Values estimated by a neural network for possibly hypothetical materials

Compound, Symmetry, Method, Vibrational zero-point energy [meV/atom]
orthorhombic Al4CaON4, C2221, ML-DFT (r2SCAN), 90